Estimates, from a fitted model

# ML-estimated hardness [GPa]; ML-estimated incompressibility [GPa]; ML-estimated Debye characteristic temperature [kelvin]
Mn<sub>0.93</sub>Fe<sub>0.07</sub>TiO<sub>3</sub> | 6.3 168 550
Zn25Sb21 | 2.58 54 240
Mn<sub>2.66</sub>Rh<sub>5</sub>B<sub>1.9</sub>Si<sub>0.1</sub> | 6.2 215 360
YC | 8.4 113 460
ZrNbTaTiVC<sub>5</sub> | 30.2 261 670
Ca0.931Mg2.011Pb0.05Al0.008 | 2.24 32.3 350
K<sub>6</sub>Si<sub>6</sub>Pb<sub>2</sub>O<sub>19</sub> | 4.01 60 390
Ce<sub>4</sub>Co<sub>2</sub>TlGe<sub>4</sub> | 4.78 73 240
Ti0.63H0.37C (Fm-3m) | 20.8 184 810
Co<sub>4</sub>Mn<sub>2</sub>N | 6.4 180 410
Ba3CeB | 1.09 13.4 110
Li<sub>7</sub>PSe<sub>6</sub> | 1.71 29.8 260
Ba2CH2 | 2.24 27.1 200
Ba<sub>2</sub>O | 1.23 15.9 120
LaPt<sub>3</sub>B | 5.2 163 260
CaP<sub>6</sub> | 4.48 40.9 360
EuGdCuO3 | 5.6 102 320
Sb0.04P0.96 | 3.94 25.6 310
Ta<sub>5</sub>OsB<sub>2</sub> | 19.0 291 380
Tl<sub>2</sub>GeSe<sub>3</sub> | 0.72 19.8 130
Sc<sub>2</sub>Si<sub>2</sub>Co | 10.4 120 530
LaNi<sub>3</sub>Rh | 4.45 135 290
Mn<sub>2.66</sub>Ru<sub>2</sub>Rh<sub>3</sub>B<sub>2</sub> | 6.1 221 390
Zr0.58Ta0.42B2 | 20.7 260 780
RuB<sub>1.2</sub>Si<sub>0.8</sub> | 13.8 247 560
Sm2Co2Se3S3 | 3.48 75 280
SnC<sub>1.017</sub>B<sub>0.0181</sub>Si<sub>0.0009</sub> | 12.4 134 460
TiB<sub>12</sub> | 32.8 229 1100
W<sub>0.9</sub>Mo<sub>0.1</sub>O<sub>2</sub> | 14.8 261 460
DyHg<sub>3</sub> | 1.49 70 140
Nb<sub>0.5</sub>Ti<sub>0.5</sub>C | 30.2 272 840
Pd<sub>5</sub>Se<sub>4</sub> | 2.55 104 240